Predictions of a model fitted to DFT for real and hypothetical materials:

We ran ML-r2SCAN+rVV10 on cubic titanium carbide (100) on orthorhombic perovskite barium titanate (100) (remark: this method failed a lab check) and found that its separation work is 1.74 J/m².
We ran ML-r2SCAN+rVV10 on P6422 TaSi2(0001) on P-3m1 Li2CeP2(0001) (remark: this method failed a lab check) and found that its separation work is 1.60 J/m².
When orthorhombic RuGa2(001) on tetragonal Zr3GeO8(101) is calculated with ML-r2SCAN+rVV10 (remark: this method failed a lab check), the separation work is 1.52 J/m².
We ran ML-r2SCAN+rVV10 on β-ThCl4(001) on cubic zinc telluride (100) (remark: this method failed a lab check) and found that its separation work is 0.32 J/m².
When cubic sodium chloride (100) on tetragonal Ba2ZrO4(001) is calculated with ML-r2SCAN+rVV10 (remark: this method failed a lab check), the separation work is 0.58 J/m².
When P-4m2 InGaAs2(100) [zincblende (110)] on R3m InSe(0001) is calculated with ML-r2SCAN+rVV10 (remark: this method failed a lab check), the separation work is 0.25 J/m².
When Fm-3m Xe(100) on Cc Cu2SnS3(010) is calculated with ML-r2SCAN+rVV10 (remark: this method failed a lab check), the separation work is 0.15 J/m².
When rhombohedral Al6Ge5(10-11) on monoclinic niobium pentoxide (100) is calculated with ML-r2SCAN+rVV10 (remark: this method failed a lab check), the separation work is 1.65 J/m².
We ran ML-r2SCAN+rVV10 on orthorhombic cobalt digermanide (111) on rhombohedral nickel titanate (0001) (remark: this method failed a lab check) and found that its separation work is 1.22 J/m².
We ran ML-r2SCAN+rVV10 on cubic germanium(100) on chalcopyrite silver aluminum telluride (110) (remark: this method failed a lab check) and found that its separation work is 0.96 J/m².
When I41/amd Sn(100) on Fm-3m TiN(100) is calculated with ML-r2SCAN+rVV10 (remark: this method failed a lab check), the separation work is 0.95 J/m².
We ran ML-r2SCAN+rVV10 on α-Ta(111) on orthorhombic TcP3(100) (remark: this method failed a lab check) and found that its separation work is 4.19 J/m².
When orthorhombic RbO(001) on orthorhombic antimony selenide (100), fit 2 is calculated with ML-r2SCAN+rVV10 (remark: this method failed a lab check), the separation work is 0.33 J/m².
We ran ML-r2SCAN+rVV10 on Pnma SrSnO3(010) on P42/mnm TiO2(110) (remark: this method failed a lab check) and found that its separation work is 1.49 J/m².
We ran ML-r2SCAN+rVV10 on Pm-3m ScAl3(100) on I41/amd TiO2(112) (remark: this method failed a lab check) and found that its separation work is 1.68 J/m².
We ran ML-r2SCAN+rVV10 on cubic praseodymium(III) oxide (100) on cubic lanthanum tristannide (110) (remark: this method failed a lab check) and found that its separation work is 1.44 J/m².
When P42/mnm IrO2(110) on P42/mnm GeO2(100), fit 3 is calculated with ML-r2SCAN+rVV10 (remark: this method failed a lab check), the separation work is 1.30 J/m².
We ran ML-r2SCAN+rVV10 on hexagonal titanium(0001) on α-Ge3N4(10-10) (remark: this method failed a lab check) and found that its separation work is 4.70 J/m².
When Fddd Ag2SO4(011) on P-4m2 InGaAs2(100) [zincblende (110)] is calculated with ML-r2SCAN+rVV10 (remark: this method failed a lab check), the separation work is 0.96 J/m².
When P63/mmc Mo2GaC(0001) on F-43m BP(110) is calculated with ML-r2SCAN+rVV10 (remark: this method failed a lab check), the separation work is 3.99 J/m².
We ran ML-r2SCAN+rVV10 on cubic lithium selenide (111) on cubic lead selenide (110) (remark: this method failed a lab check) and found that its separation work is 0.42 J/m².
We ran ML-r2SCAN+rVV10 on hexagonal ruthenium(10-10) on ε-Ni3N(0001) (remark: this method failed a lab check) and found that its separation work is 5.03 J/m².
When face-centered cubic silver(100) on chalcopyrite silver aluminum telluride (110) is calculated with ML-r2SCAN+rVV10 (remark: this method failed a lab check), the separation work is 0.98 J/m².
We ran ML-r2SCAN+rVV10 on anti-ThCr2Si2-type La2BiO2(103) on face-centered cubic rhodium(111) (remark: this method failed a lab check) and found that its separation work is 2.17 J/m².
When α-W(100) on tetragonal silver gallium sulfide (101) is calculated with ML-r2SCAN+rVV10 (remark: this method failed a lab check), the separation work is 3.04 J/m².
When hexagonal vanadium aluminum carbide (0001) on CaCu5-type YCo5(0001) is calculated with ML-r2SCAN+rVV10 (remark: this method failed a lab check), the separation work is 5.53 J/m².
We ran ML-r2SCAN+rVV10 on fcc copper(100) on tetragonal tellurium dioxide (100), fit 2 (remark: this method failed a lab check) and found that its separation work is 0.84 J/m².
We ran ML-r2SCAN+rVV10 on tetragonal magnesium hydride (110) on tetragonal silver indium selenide (101) (remark: this method failed a lab check) and found that its separation work is 0.71 J/m².
We ran ML-r2SCAN+rVV10 on cubic barium telluride (100) on antifluorite potassium telluride (110), fit 2 (remark: this method failed a lab check) and found that its separation work is 0.39 J/m².
When high-temperature barium metasilicate (001) on orthorhombic Rb2PtS2(001) is calculated with ML-r2SCAN+rVV10 (remark: this method failed a lab check), the separation work is 0.53 J/m².
We ran ML-r2SCAN+rVV10 on NaCl-type thorium monoselenide (100) on orthorhombic Cu3AsS4(010) (remark: this method failed a lab check) and found that its separation work is 2.36 J/m².
When hexagonal zinc sulfide (0001)B [4H polytype] on cubic strontium titanate (100) is calculated with ML-r2SCAN+rVV10 (remark: this method failed a lab check), the separation work is 0.81 J/m².